Properties predicted by machine learning for materials that may not exist (not calculations):

With ML-r2SCAN with HSE06's shift, we obtain for SnO$_{2}$-SiO$_{2}$-ZnO glass (molar ratio 71:22:7) (remark: a learned potential made the glass; this method failed a lab check) an estimated Tauc gap energy E$_{T}$ of 2.70 eV.

With ML-r2SCAN with HSE06's shift, we obtain for GeO$_{2}$-Al$_{2}$O$_{3}$ glass (molar ratio 96.9:3.1) (remark: a learned potential made the glass; this method failed a lab check) an estimated Tauc gap energy E$_{T}$ of 4.84 eV.

With ML-r2SCAN with HSE06's shift, we obtain for Te$_{75}$Sn$_{15}$Bi$_{10}$ glass (remark: a learned potential made the glass; this method failed a lab check) an estimated Tauc gap energy E$_{T}$ of 0.38 eV.

With ML-r2SCAN with HSE06's shift, we obtain for HfO$_{2}$-ZrO$_{2}$-Al$_{2}$O$_{3}$ glass (molar ratio 82.3:13.5:4.2) (remark: a learned potential made the glass; this method failed a lab check) an estimated Tauc gap energy E$_{T}$ of 5.40 eV.

Calculations on La$_{2}$O$_{3}$-SrO-Bi$_{2}$O$_{3}$ glass (molar ratio 42.2:51.9:5.9) with ML-r2SCAN with HSE06's shift (remark: a learned potential made the glass; this method failed a lab check) yield an estimated Tauc gap energy E$_{T}$ of 3.64 eV.

With ML-r2SCAN with HSE06's shift, we obtain for amorphous Ta38Zr31W31 oxide (remark: a learned potential made the glass; this method failed a lab check) an estimated Tauc gap energy E$_{T}$ of 4.25 eV.

With ML-r2SCAN with HSE06's shift, we obtain for Zr$_{0.68}$Te$_{0.32}$O$_{1.61}$N$_{0.26}$ glass (remark: a learned potential made the glass; this method failed a lab check) an estimated Tauc gap energy E$_{T}$ of 3.43 eV.

Calculations on amorphous Si60Al40 oxynitride with 51% N with ML-r2SCAN with HSE06's shift (remark: a learned potential made the glass; this method failed a lab check) yield an estimated Tauc gap energy E$_{T}$ of 5.08 eV.

Calculations on non-crystalline Si–B–O–N (30.7 at.% Si, 6.3 at.% B, 47.2 at.% O and 15.7 at.% N) with ML-r2SCAN with HSE06's shift (remark: a learned potential made the glass; this method failed a lab check) yield an estimated Tauc gap energy E$_{T}$ of 5.62 eV.

Calculations on amorphous Si50La21Y20Al9 oxide with ML-r2SCAN with HSE06's shift (remark: a learned potential made the glass; this method failed a lab check) yield an estimated Tauc gap energy E$_{T}$ of 6.42 eV.

With ML-r2SCAN with HSE06's shift, we obtain for As$_{65}$S$_{29}$Se$_{6}$ glass (remark: a learned potential made the glass; this method failed a lab check) an estimated Tauc gap energy E$_{T}$ of 1.36 eV.

With ML-r2SCAN with HSE06's shift, we obtain for amorphous Ga28Te57Se15 (remark: a learned potential made the glass; this method failed a lab check) an estimated Tauc gap energy E$_{T}$ of 0.79 eV.

With ML-r2SCAN with HSE06's shift, we obtain for SnO$_{2}$-SiO$_{2}$ glass (molar ratio 59:41) (remark: a learned potential made the glass; this method failed a lab check) an estimated Tauc gap energy E$_{T}$ of 3.22 eV.

Calculations on Al$_{2}$O$_{3}$-Ta$_{2}$O$_{5}$-SiO$_{2}$ glass (molar ratio 67.9:20.8:11.3) with ML-r2SCAN with HSE06's shift (remark: a learned potential made the glass; this method failed a lab check) yield an estimated Tauc gap energy E$_{T}$ of 5.09 eV.

Calculations on SiO$_{2}$-B$_{2}$O$_{3}$-K$_{2}$O glass (molar ratio 86.4:10.2:3.4) with ML-r2SCAN with HSE06's shift (remark: a learned potential made the glass; this method failed a lab check) yield an estimated Tauc gap energy E$_{T}$ of 7.79 eV.

With ML-r2SCAN with HSE06's shift, we obtain for amorphous Al51Zr31Hf18 oxide (remark: a learned potential made the glass; this method failed a lab check) an estimated Tauc gap energy E$_{T}$ of 5.46 eV.